Q: What does ML-DFT (r2SCAN) give for a-TiBiBaOx (Ti:Bi:Ba = 79:12:9) (remark: a learned potential made the glass)?
A: The dielectric constant κ (static) is 29.

Task: estimate the ML-HSE06 on a learned potential's paths result for migration of the oxygen interstitial in orthorhombic EuTiO<sub>3</sub> [Pnma, No. 62] (ion charge: -2, path: the easiest).
Answer: E<sub>mig</sub> 0.4 eV

Q: What does ML-DFT (r2SCAN) give for tetragonal Sr<sub>3</sub>PdTe<sub>4</sub> [P4/nmm, No. 129]?
A: The formation energy is -1.5 eV/atom.

Q: What does ML-r2SCAN+rVV10 give for amorphous TiTaO<sub>x</sub> (Ti:Ta = 76:24) (remark: a learned potential made the glass)?
A: The formation energy E<sub>f</sub> is -3.2 eV/atom.

Q: What does ML-DFT (r2SCAN) give for ScTiIrO6 [P-31c]?
A: The modulus of rigidity (G) is 83 GPa.

Q: What does ML-hybrid DFT (HSE06) give for rhombohedral Na<sub>2</sub>Zn(CO<sub>3</sub>)<sub>2</sub> [R-3, No. 148]?
A: The predicted VBM–CBM gap is 5.8 eV.

Q: What does ML-hybrid DFT (HSE06) give for Ca3V2O7 [Cmc21]?
A: The predicted VBM–CBM gap is 2.3 eV.

Q: What does ML-r2SCAN+rVV10 give for trigonal CsLiCeCl<sub>6</sub> [P-31c, No. 163]?
A: The m<sub>h</sub>* is 15 m0.

Q: What does ML-DFT (r2SCAN) give for tetragonal K<sub>3</sub>PaO<sub>4</sub> [I4/mmm, No. 139]?
A: The average electron effective mass is 11 m0.

Q: What does ML-r2SCAN+rVV10 give for tetragonal HfNbSe [P4/nmm, No. 129]?
A: The compression modulus is 76 GPa.

Q: What does ML-r2SCAN with HSE06 band edges give for TiCu on β-Ga<sub>2</sub>O<sub>3</sub>(010) (remark: this method failed a lab check)?
A: The n-type Schottky barrier height is 0.1 eV.

Task: estimate the ML-r2SCAN+rVV10 result for F-43m BeS(110) on P-3m1 MgO2H2(0001), fit 2 (remark: this method failed a lab check).
Answer: separation work 0.2 J/m²